Neural-network predictions for materials that may not exist (not first-principles results)

When AgTa2Se2Te4 in C2/m is calculated with ML-r²SCAN+rVV10, the Drude plasma energy ħΩ_p is 2.3 eV. When tetragonal CaIrGa6 in P4/mmm is calculated with ML-r²SCAN, the Drude plasma energy ħΩ_p is 5.5 eV. We ran ML-r²SCAN on rhombohedral NaCa3BO6 in R-3c and found that its shear modulus G is 50 GPa. We ran ML-r²SCAN+U and HSE06 on monoclinic Sr10NbInFeNi3O18 in P2_1 and found that its static dielectric constant κ is 17.